Formula & Functional & Remark & Result \\
\hline
KTaO$_{3}$ (100) [Pm$\bar{3}$m] deposited on Ba$_{2}$ZnBi$_{2}$ (010) [Ibam] & ML-r²SCAN+rVV10 with HSE06 band edges & - & valence band step from Ba$_{2}$ZnBi$_{2}$ to KTaO$_{3}$ -4.13 eV \\
CdSnAs$_{2}$ (100) [I$\bar{4}$2d] deposited on PbS (100) [Fm$\bar{3}$m], lattice match 2 & ML-r²SCAN+rVV10 with HSE06 band edges & - & valence band step from PbS to CdSnAs$_{2}$ 0.08 eV \\
CdS (111)A [F$\bar{4}$3m] deposited on YSF (0001) [P6$_{3}$/mmc] & ML-r²SCAN+rVV10 with HSE06 band edges & - & valence band step from YSF to CdS 0.44 eV \\
NaYS$_{2}$ (10$\bar{1}$4) [R$\bar{3}$m] deposited on Rb$_{2}$PtS$_{2}$ (011) [Immm] & ML-r²SCAN+rVV10 with HSE06 band edges & - & valence band step from Rb$_{2}$PtS$_{2}$ to NaYS$_{2}$ -1.33 eV \\
SrHfO$_{3}$ (010) [Pnma] deposited on Si (111) [Fd$\bar{3}$m], lattice match 2 & ML-r²SCAN+rVV10 with HSE06 band edges & - & valence band step from Si to SrHfO$_{3}$ -3.50 eV \\
Pnna GeAsSe(001) on F-43m GaAs(100), fit 2 & ML-r²SCAN+rVV10 with HSE06 band edges & - & valence band step from GaAs to GeAsSe -1.52 eV \\
FeBO$_{3}$ (10$\bar{1}$4) [R$\bar{3}$c] deposited on Mg$_{2}$Si (111) [Fm$\bar{3}$m] & ML-r²SCAN+rVV10 with HSE06 band edges & - & valence band step from Mg$_{2}$Si to FeBO$_{3}$ -2.87 eV \\
Ca$_{4}$Sb$_{2}$O (001) [I4/mmm] deposited on LaGaO$_{3}$ (001) [Pnma] & ML-r²SCAN+rVV10 with HSE06 band edges & - & valence band step from LaGaO$_{3}$ to Ca$_{4}$Sb$_{2}$O 3.85 eV \\
ZnTiO$_{3}$ (0001) [R$\bar{3}$] deposited on HfO$_{2}$ (210) [Pca2$_{1}$] & ML-r²SCAN+rVV10 with HSE06 band edges & - & valence band step from HfO$_{2}$ to ZnTiO$_{3}$ -0.16 eV \\
Fm-3m SnTe(100) on I-42d CuPN2(101) & ML-r²SCAN+rVV10 with HSE06 band edges & - & valence band step from CuPN$_{2}$ to SnTe 1.52 eV \\
Ba$_{2}$ZnAs$_{2}$ (010) [Ibam] deposited on TiO$_{2}$ (100) [P4$_{2}$/mnm], lattice match 2 & ML-r²SCAN+rVV10 with HSE06 band edges & - & valence band step from TiO$_{2}$ to Ba$_{2}$ZnAs$_{2}$ 3.02 eV \\
Cu$_{3}$NbS$_{4}$ (100) [P$\bar{4}$3m] deposited on TaON (11$\bar{1}$) [P2$_{1}$/c] & ML-r²SCAN+rVV10 with HSE06 band edges & - & valence band step from TaON to Cu$_{3}$NbS$_{4}$ 1.36 eV \\
K$_{3}$As (10$\bar{1}$0) [P6$_{3}$/mmc] deposited on CdTe (111)B [F$\bar{4}$3m] & ML-r²SCAN+rVV10 with HSE06 band edges & - & valence band step from CdTe to K$_{3}$As 0.88 eV \\
AgTaF$_{6}$ (110) [P4$_{2}$/mcm] deposited on LaRhO$_{3}$ (001) [Pnma], lattice match 3 & ML-r²SCAN+rVV10 with HSE06 band edges & - & valence band step from LaRhO$_{3}$ to AgTaF$_{6}$ -1.88 eV \\
Fm-3m K2O(110) on R-3m SrZrN2(10-14) & ML-r²SCAN+rVV10 with HSE06 band edges & - & valence band step from SrZrN$_{2}$ to K$_{2}$O -1.53 eV \\
Sr$_{2}$TiO$_{4}$ (110) [I4/mmm] deposited on GaP (110) [F$\bar{4}$3m] & ML-r²SCAN+rVV10 with HSE06 band edges & - & valence band step from GaP to Sr$_{2}$TiO$_{4}$ -2.82 eV \\
Sr$_{4}$As$_{2}$O (101) [I4/mmm] deposited on Li$_{2}$CeP$_{2}$ (0001) [P$\bar{3}$m1] & ML-r²SCAN+rVV10 with HSE06 band edges & - & valence band step from Li$_{2}$CeP$_{2}$ to Sr$_{4}$As$_{2}$O 0.45 eV \\
Zr$_{2}$N$_{2}$S (0001) [P6$_{3}$/mmc] deposited on 6H SiC (0001)B & ML-r²SCAN+rVV10 with HSE06 band edges & - & valence band step from SiC to Zr$_{2}$N$_{2}$S 0.46 eV \\
Mg$_{2}$GeO$_{4}$ (111) [Fd$\bar{3}$m] deposited on HfO$_{2}$ (100) [P4$_{2}$/nmc] & ML-r²SCAN+rVV10 with HSE06 band edges & - & valence band step from HfO$_{2}$ to Mg$_{2}$GeO$_{4}$ -0.36 eV \\
YI$_{3}$ (0001) [R$\bar{3}$] deposited on SiO$_{2}$ (01$\bar{1}$1) [P3$_{2}$21] & ML-r²SCAN+rVV10 with HSE06 band edges & - & valence band step from SiO$_{2}$ to YI$_{3}$ 2.99 eV \\
Fm-3m KCl(100) on P63/mmc WSe2(0001), fit 2 & ML-r²SCAN+rVV10 with HSE06 band edges & - & valence band step from WSe$_{2}$ to KCl -2.21 eV \\
HfZrO$_{4}$ (001) [P2$_{1}$] [ferroelectric hafnia (100)] deposited on Ga$_{2}$AsP (112) [P$\bar{4}$m2] [zincblende (110)] & ML-r²SCAN+rVV10 with HSE06 band edges & - & valence band step from Ga$_{2}$AsP to HfZrO$_{4}$ -3.64 eV \\
R3m InSe(0001) on Fm-3m CaSe(100) & ML-r²SCAN+rVV10 with HSE06 band edges & - & valence band step from CaSe to InSe -0.51 eV \\
HfS$_{2}$ (0001) [P$\bar{3}$m1] deposited on YF$_{3}$ (010) [Pnma] & ML-r²SCAN+rVV10 with HSE06 band edges & - & valence band step from YF$_{3}$ to HfS$_{2}$ 4.01 eV \\
R-3m RbHoS2(10-14) on Pnma Sr2Sn(101) & ML-r²SCAN+rVV10 with HSE06 band edges & 4f levels left out & valence band step from Sr$_{2}$Sn to RbHoS$_{2}$ -2.73 eV \\
ZrS$_{2}$ (0001) [P$\bar{3}$m1] deposited on SiGe (110) [F$\bar{4}$3m], lattice match 2 & ML-r²SCAN+rVV10 with HSE06 band edges & - & valence band step from SiGe to ZrS$_{2}$ -0.94 eV \\
Fd-3m C(111) on Imma BaPbO3(121) & ML-r²SCAN+rVV10 with HSE06 band edges & - & valence band step from BaPbO$_{3}$ to C -0.08 eV \\
Fm-3m BaO(100) on I-42d CuGaSe2(110) & ML-r²SCAN+rVV10 with HSE06 band edges & - & valence band step from CuGaSe$_{2}$ to BaO -0.74 eV \\
Pm-3m BaZrO3(110) on P-4m2 AlInP2(112) [zincblende (110)] & ML-r²SCAN+rVV10 with HSE06 band edges & - & valence band step from AlInP$_{2}$ to BaZrO$_{3}$ -3.05 eV \\
CaIr$_{2}$P$_{2}$ (10$\bar{1}$0) [P3$_{2}$21] deposited on GaN (10$\bar{1}$0) [P6$_{3}$mc], lattice match 4 & ML-r²SCAN+rVV10 with HSE06 band edges & - & valence band step from GaN to CaIr$_{2}$P$_{2}$ 2.06 eV \\
SrN$_{2}$O$_{6}$ (111) [Pa$\bar{3}$] deposited on CdGeAs$_{2}$ (101) [I$\bar{4}$2d] & ML-r²SCAN+rVV10 with HSE06 band edges & - & valence band step from CdGeAs$_{2}$ to SrN$_{2}$O$_{6}$ -4.80 eV \\
BAs (110) [F$\bar{4}$3m] deposited on CuInS$_{2}$ (110) [I$\bar{4}$2d] & ML-r²SCAN+rVV10 with HSE06 band edges & - & valence band step from CuInS$_{2}$ to BAs 0.64 eV \\